ML-r2SCAN predicts that yttrium dioxycarbonate (Cmcm) has an intensity of the strongest IR band of 1711 km/mol.

ML-r2SCAN gives Hf2CuPd (P4/mmm) a lowest principal unscreened plasma frequency of 4.37 eV.

ML-HSE06 predicts that SrCdCo4O8 (P21/m) has a below-bandgap Fresnel reflectance of 0.161.

ML-r2SCAN predicts that SmIr2Si2 (P4/nmm) has a total DOS at the Fermi energy calculated with SOC of 0.464 per eV per atom.

ML-r2SCAN gives Pd7Ga3 (C2/m) a R at λ = 633 nm of 62.2 %.

ML-HSE06 gives Cs2Ge2S5 (C2/c) a predicted direct band gap of 3.68 eV.

ML-r2SCAN gives Zr4Sc2Ni4Pt9W (P1) a volume of 15.9 A^3/atom.

ML-r2SCAN predicts that C14H21NO (P21) (T = 300 K) has a median MFP of heat-carrying phonons of 11.8 nm.

ML-r2SCAN predicts that Ni2MoO4(GeO3) (P21) has a birefringence of 0.085.

ML-r2SCAN predicts that hafnium diantimonide (P4/nmm) has an elastic modulus of 100 GPa.

ML-r2SCAN gives Hf30Cu3P10Rh2 (C2/m) a magnetization M of 0.001 μB per atom.

ML-r²SCAN+rVV10 predicts that O14H32I6P2Se (P-1) has an energy of the next conduction band above the lowest one of 0.25 eV.